formula & functional & remark & Φ_Bn [eV] \\
\hline
pentatantalum trisilicide deposited on AlGaSb2(001) & ML-r²SCAN with HSE06 band edges & this method failed a lab check & 0.53 \\
PdBi2 on 4H-SiC(000-1) & ML-r²SCAN with HSE06 band edges & this method failed a lab check & 1.27 \\
TaPd2 deposited on silicon(110), with In segregated at the interface & ML-r²SCAN with HSE06 band edges & this method failed a lab check & 0.59 \\
RhGe on c-BN(110) & ML-r²SCAN with HSE06 band edges & this method failed a lab check & 2.76 \\
ScNi deposited on germanium(110) & ML-r²SCAN with HSE06 band edges & this method failed a lab check & 0.43 \\
niobium carbide deposited on aluminum nitride (0001) & ML-r²SCAN with HSE06 band edges & this method failed a lab check & 2.12 \\
PdSn4 on InGaP2(001) & ML-r²SCAN with HSE06 band edges & this method failed a lab check & 0.91 \\
palladium hydride deposited on AlGaN2(0001) & ML-r²SCAN with HSE06 band edges & this method failed a lab check & 2.39 \\